# Approximate values from a learned model for possibly hypothetical materials (not first-principles results)

We ran ML-r2SCAN shifted to the HSE06 gap on O₁₉ScTa₇ [P6̄c2] and found that its Abbe number is 27.4. When Mo₂ScTa₂Ti₄ [P1̄] is calculated with ML-r2SCAN meta-GGA, the product of electrical resistivity ρ and carrier mean free path λ is 14.4 ×10⁻¹⁶ Ω m². We ran ML-HSE06 hybrid DFT on As₃PSn₂Zn₂ [C2] and found that its estimated minimum direct band gap is 0.96 eV. When DyLaO₃S₂Si [P6̄m2] is calculated with ML-r2SCAN meta-GGA, the single-crystal elastic constant C12 is 77 GPa. When Y2Zn5MoO9 [Pmc21] is calculated with ML-r2SCAN+U, the phonon free energy Fph(100 K) is 55.4 meV/atom. When Al₂NiO₆Si [C2/c] is calculated with ML-r2SCAN meta-GGA, the estimated minimum direct band gap is 2.96 eV. When GeMg₃O [Pnma] (at a temperature of 300 K) is calculated with ML-r2SCAN meta-GGA, the median phonon MFP for thermal transport is 7.5 nm. We ran ML-r2SCAN meta-GGA on Al₂Pd₃Pt₃Zn₂ [P4/mbm] and found that its V/N is 14.4 Å3/atom. When MoNbTi [I4mm] is calculated with ML-r2SCAN meta-GGA, the smallest intraband plasma frequency is 4.22 eV. We ran ML-r2SCAN+rVV10 on CsTlPb2S3 [C2] and found that its E is 24.1 GPa. When Al₄Ba₃O₁₁Pt [Pmc2₁] (at a temperature of 300 K) is calculated with ML-r2SCAN meta-GGA, the phonon thermal diffusivity is 1.07 mm²/s. When BIn₃Ti₅ [P6₃/mcm] is calculated with ML-r2SCAN meta-GGA, the smallest intraband plasma frequency is 1.53 eV.